Rough figures, taken from calculations and perturbed at random

| crystal | system | theory | transition level above valence band (+1/0) [eV] |
|---|---|---|---|
| AlN | yttrium on the aluminum site | approximate HSE06 | 0.02 |